Machine-learning estimates, not calculations

ML-estimated HSE gives a nearest-neighbor C_i–F_i pair in monoclinic HfO2 [P2_1/c] a binding energy (positive if they attract) (C_i(+4) + F_i(-1) → C_i–F_i(+3)) of 1.56 eV. ML-estimated HSE predicts that a nearest-neighbor Si_O–Sr_In pair in ZnGaInO4 [P2/m] (ordered alloy structure) (remark: shallow levels aren't counted) has a transition level below conduction band (+1/0) of 0.59 eV. ML-HSE predicts that Mg on C's site next to P on Si's site in 3C-SiC [F-43m] (remark: shallow levels aren't counted) has a transition level above valence band (+2/+1) of 0.32 eV. ML-predicted HSE gives Pt migration by the interstitial mechanism in Si3N4 [P63/m] (β-phase, charge +1) a migration barrier of 0.53 eV.